At the ML-r2SCAN level, Y6Al2Ga3Bi3Sb3Pt3 (space group P3, #143) shows a 650 nm reflectance of 49.2 %.